Estimates, from a fitted model

For each compound: ML-estimated volume per atom [Å³]; ML-estimated Debye temperature [kelvin]; ML-estimated volume modulus [GPa]
Ho2Ti2.94Nb0.06Si4 (holmium titanium niobium silicide), 17.4 470 118
Sr2Ce2CoB2O9, 12.6 420 107
CdZn6C2SIN, 16.8 280 75
CaNa7C3S3N3O3, 17.2 320 30.6
PrScSe2O, 21 280 84
Rb2LiFe3F12, 14.4 340 43.6
BZr5Sn2, 20 320 115
K2Sr(SiO3)2, 15.3 420 60
AgS2NO4F2, 14.9 180 14.3
NaGdH8Os4O20 (P-4n2, tetragonal), 12.4 270 31.7
LiBaIO3 (Pnma, orthorhombic), 18.4 240 43.9
Y2IBrO2, 22 230 36.8
Ca6Mn2Ga3Cl3O13, 14.3 410 85
Dy3InB, 24 240 68
NdH2SeO5F, 12.0 340 62
GeSb2, 27 210 40.2
Ge2H18C6S, 10.4 240 8.1
GeBH3CCl5O, 18.9 180 9.5
intermetallic PtCa, 21 230 85
SiP2H16C6I2, 13.2 200 8.2
BaTlGeH, 25 210 39.6
CuP2H16C5Cl2O9, 10.0 330 17.9
LiEr2O2N2H4Cl (P21/c, monoclinic), 11.7 340 52
SrMgAsO4F, 12.8 440 83
ZrFe2O5 (zirconium iron oxide), 11.3 550 181
K2MnC4O4, 15.6 320 41.3
Rb2H4Ni, 19.5 190 13.3
RbZrAgS3 (rubidium zirconium silver sulfide), 24 220 38.3
Ca7Ru4As9, 22 270 67
intermetallic PrMgHg, 26 190 52
Zn2H9C4NO2F2, 9.2 330 25.8
Zr4Al7Ge6, 17.7 410 104